Approximate values from a learned model for real and hypothetical materials (not calculations)

Within ML-DFT-r2SCAN, monoclinic Cd2As2O7 (C2/c) is found to have a G of 31.6 GPa.

orthorhombic PtS2 (Aea2) was studied in ML-DFT-r2SCAN, where its ion-clamped dielectric constant equals 11.0.

the Zr3Ga2/CdTe (110) interface was studied in ML-r2SCAN with HSE06 band edges (remark: this method failed a lab check), where its Schottky barrier to the conduction band equals -0.08 eV.

Ag(111) on MgF2(100) (rutile structure) was studied in ML-r2SCAN+rVV10 with HSE06 band edges, where its Schottky barrier to the conduction band equals 2.40 eV.

Within ML-DFT-PBEsol, Os3Ge (Cmcm) is found to have a bulk modulus B of 307 GPa.

Within ML-r2SCAN+rVV10, monoclinic Li3YBr6 (C2) is found to have a CBM effective mass of 1.80 m_0.

The (100) surface of CuZr2La2Pb2Si (Cmcm) was studied in ML-DFT-r2SCAN, where its surface energy σ equals 1.14 J m⁻².

Within an ML model of the study of adsorption in HSE06 (starting from r2SCAN's structures), a (010) slab of orthorhombic ReGa (Pnma) is found to have an energy of hydrogen adsorption with the Heyd–Scuseria–Ernzerhof (HSE06) functional of -0.52 eV.

La3In4 (P-4m2) was studied in ML-DFT-r2SCAN, where its ΔHf equals -0.63 eV/atom.

Within ML-DFT-r2SCAN, the (0001) surface of NpB6O12 (R-3) is found to have a surface energy σ of 0.30 J m⁻².

Within ML-r2SCAN with HSE06 band edges, H in an interstitial position in triclinic Y2Sn4Ge2Os2S11 (P1) (remark: further charges may be stable) is found to have a donor level (+1/0) above Ev of 1.30 eV.

tetragonal ZrGa8Cu4Sn3 (P-42m) was studied in ML-DFT-r2SCAN, where its ΔHf equals -0.06 eV/atom.

Within ML-DFT-r2SCAN, SrV6Cr8S20 (Cmmm) is found to have a G of 50 GPa.

Within an ML model of a calculation of effective masses (r2SCAN on HSE06's structure, without spin-orbit coupling), orthorhombic Rb2CaSiO4 (Pca21) is found to have an average effective mass of holes of 10.6 m_0.

Within ML-r2SCAN with HSE06's shift, amorphous W18.3Si12.2O50.1N19.5 (remark: a learned potential made the glass; this method failed a lab check) is found to have a predicted Tauc gap of 3.42 eV.

Within ML-DFT-r2SCAN, a MgSr electrode on a-HfO2 (remark: a learned potential made the glass; this method failed a lab check) is found to have a Φm,eff of 3.20 eV.

Within ML-r2SCAN+rVV10, CdTh5Sb4 (C2/m) is found to have a G of 34.2 GPa.

W6SeBr8NCl6 (P3m1) was studied in ML-r2SCAN+rVV10, where its bulk modulus B equals 25.2 GPa.

Within ML-r2SCAN+U, NaBi2AlO6 (R3) is found to have a ΔHf of -1.77 eV/atom.

Interstitial V in AlCrV2O8 (P-1) (in the growth that favours it most) was studied in ML-r2SCAN with HSE06 band edges (remark: further charges may be stable), where its defect formation energy at mid-gap equals 1.37 eV.

Within ML-DFT-r2SCAN, monoclinic Dy2Fe2Te7PbSe8O38 (P21) is found to have a ΔHf of -1.28 eV/atom.

Within ML-r2SCAN+rVV10, rhombohedral Li3InO3 (R-3) is found to have a CBM effective mass of 0.45 m_0.

Within ML-r2SCAN+rVV10, C22H18MgAs8O8 (P-1) is found to have a CBM effective mass of 3.5 m_0.

orthorhombic DyScS3 (Pnma) was studied in ML-r2SCAN+rVV10 (remark: 4f levels left out), where its predicted band gap equals 2.07 eV.